Estimates, from a fitted model

# ML-estimated melting point [K]; ML-estimated enthalpy of formation from the elements [eV per atom]
Pt<sub>2</sub>Rh<sub>3</sub> = 2060, -0.02
Cs<sub>2</sub>AgAlF<sub>6</sub> = 970, -3.06
IrC = 1905, 0.21
Ce-Mn compound CeMn2 = 1245, -0.13
Rb<sub>3</sub>CeBr<sub>6</sub> = 942, -2.12
Eu<sub>2</sub>Cd = 963, -0.32
Lu<sub>2</sub>Tl<sub>18</sub>Bi<sub>2</sub>Te<sub>15</sub> = 932, -0.42
Rb<sub>3</sub>YBr<sub>6</sub> = 1008, -2.13
Er26Fe8Ga9 = 1208, -0.40
Tl<sub>2</sub>Sn(PS<sub>3</sub>)<sub>2</sub> = 817, -0.42
PrFe<sub>2</sub>Te<sub>3</sub>Br<sub>15</sub> = 583, -0.80
Ge<sub>2</sub>Cl<sub>2</sub>O<sub>3</sub> = 621, -1.59
WSeF<sub>4</sub> = 490, -2.14
RbCu<sub>2</sub>Br<sub>3</sub> = 608, -1.04
NaBaF<sub>3</sub> = 1278, -3.71
CaPt = 1833, -0.86